Estimated by a model fitted to DFT

Crystal	Space group	Case	Method	Result
m-HfO2	-	one O atom in an interstitial position with the I_O substitutional defect as its nearest neighbour	estimated HSE06	reaction energy gain for I_O(+5) + O_i(+2) → I_O–O_i(+7) 0.55 eV
HfZrO4	Pc	complex of boron on the zirconium site and substitutional gallium on the hafnium sublattice, an ordered alloy	ML-predicted HSE06	pair binding energy for a Fermi level at the host's own trapped hole's level 0.79 eV
α-Al2O3	-	Ba_Al substitutional defect immediately neighbouring an interstitial Cu atom	ML-predicted HSE06	reaction energy gain for Ba_Al(-1) + Cu_i(+1) → Ba_Al–Cu_i(0) 0.77 eV